Learned estimates of DFT results for possibly hypothetical materials:

ML-r2SCAN+rVV10 run on Ag2CdGeTe4 in P4/mmm (remark: without LO-TO splitting) finished: top zone-centre optical mode = 187 cm^-1